Q: What does ML-r²SCAN+rVV10 with HSE06 band edges give for the Ag(111)–single-layer GaSe interface (remark: this method failed a lab check)?
A: The electron barrier is 0.6 eV.

Q: What does ML-r²SCAN+rVV10 give for Sr3SnO5 (I4/mcm)?
A: The hole mass is 1.8 m_e.

Task: estimate the ML-RPBE result for Ti4SiC2 (110) (C2/m).
Answer: adsorption energy of O by RPBE -2.5 eV

Task: estimate the ML-r²SCAN+rVV10 result for the (21-34) surface of La3YO6 (R-3).
Answer: ionization potential 4.2 eV